Learned estimates of DFT results for materials that may not exist:

Crystal, Symmetry, Case, Theory, Remark, Result
Y2AuAs, P21/m, -, ML-r²SCAN, -, figure of merit ρλ along the optimal transport axis 15.0 ×10⁻¹⁶ Ω m²
Ca2MgIn, "Cmcm, No. 63", -, ML-r²SCAN, -, bulk modulus 32 GPa
LiAgBeBr4, "P21/m, No. 11", -, ML-r2SCAN+rVV10, -, estimated lowest direct bandgap 3.87 eV
Mg3Nb4Zr, "R-3m, No. 166", -, ML-r²SCAN, -, transverse elastic wave velocity v_t 2.43 km/s
NaAgLaCl5, C2/c, -, ML-r2SCAN+rVV10, -, energy separation to the next conduction band 0.04 eV
BaCo2(PO4)2, "R-3, No. 148", -, ML-r2SCAN+U, -, V/N 12.1 Å³ per atom
Cs4Cr3O10, "P63mc, No. 186", at T = 300 K, ML-r²SCAN, -, 90% thermal conductivity accumulation frequency 102 cm-1
BiGaTeO6, P-31c, at 300 K, ML-r²SCAN, -, mode-heat-capacity-weighted average anharmonic linewidth as a percentage of frequency 1.53
C18H15N3O4, "P-1, No. 2", -, ML-r2SCAN+rVV10 shifted to the HSE06 gap, -, refractive-index anisotropy at 589 nm 0.57
SiC (11−20) (4H structure)–Ir (001) interface, -, -, ML-r2SCAN+rVV10, this method failed a lab check, interfacial work of adhesion (bounded above by 2γ of the metal) 4.18 J/m^2
BaBe4Te5, "I-4, No. 82", -, ML-r²SCAN, -, V/N 26.7 Å³ per atom
K2HfS3, "Cmcm, No. 63", -, ML-r2SCAN+rVV10, -, DOS effective mass m_d* of the conduction band 1.19 m₀
Ag6GeO4(SO4), "I41/amd, No. 141", -, ML-HSE, -, V/N 14.1 Å³ per atom
SnGa2Te3S, P1, -, ML-r2SCAN+rVV10, -, Young's modulus (Y) 37.0 GPa
W4B4Se11S, "P31, No. 144", -, ML-r2SCAN+rVV10, -, estimated slope of E_g versus the natural logarithm of volume 1.96 eV
Cmcm ZrSi2(010) on Pnnm In4Te3(100), -, -, ML-r2SCAN+rVV10, -, shortest nearest-neighbour distance across the interface 2.76 angstrom
Y3Pt2Fe, "P4/mmm, No. 123", -, ML-r²SCAN, -, stiffness coefficient c44 32.9 GPa
Ba2CuP2, C2/m, -, ML-r²SCAN, -, total magnetic moment per atom 0.000 μ_B/atom
La2Ti3O9, "I23, No. 197", -, ML-r2SCAN shifted to the HSE06 gap, -, direct absorption onset at α = 10 μm⁻¹ 4.62 eV
BaTb2SiHgWO10, "C2/m, No. 12", -, ML-r2SCAN shifted to the HSE06 gap, -, Abbe number 31.3
Hf2NiTi3, "P-31m, No. 162", -, ML-r²SCAN, -, estimated band gap including spin-orbit coupling 0.00 eV
K3RbTe4O12, "Cmcm, No. 63", -, ML-r2SCAN + spin-orbit coupling, -, valence-band spin-splitting coefficient α 0.0000 eV Å
La3Fe2Al7, R-3m, -, ML-r²SCAN, -, reflectance at 450 nm 56.8 %
Zn6YAl(BO3)6, "R-3, No. 148", -, ML-r²SCAN, -, F_vib(1000 K) -143 meV per atom